Estimated by a model fitted to DFT

| Crystal | Functional | Remark | Work of separation [J/m²] |
|---|---|---|---|
| tetragonal YB<sub>4</sub>(100)/tetragonal MnIr(110) interface | ML-predicted r2SCAN+rVV10 | - | 3.36 |
| CuAl2-structured Ni<sub>2</sub>B(112) with an Al(001) overlayer | ML-predicted r2SCAN+rVV10 | this method has passed no lab check, and failed one on pairs that react | 3.84 |
| W5Si3-structured Mo<sub>5</sub>Si<sub>3</sub>(101) with a Pb(111) overlayer | ML-predicted r2SCAN+rVV10 | this method has passed no lab check, and failed one on pairs that react | 1.9 |
| MgCu2-type NdPt<sub>2</sub>(110)/cubic CsBr(110) interface | ML-predicted r2SCAN+rVV10 | this method failed a lab check: work of separation | 0.73 |